Output of a DFT surrogate

Formula; Symmetry; Functional; Resistivity ρ at 300 K [μΩ cm]
Y4CO; I-42d; ML-r²SCAN; 118
PbSn3; P-4m2, no. 115; ML-r²SCAN; 53
Ag4Ru4Y3; Immm, no. 71; ML-r²SCAN; 37.0
Ga3Ge; Pm-3m, no. 221; ML-r²SCAN; 10.2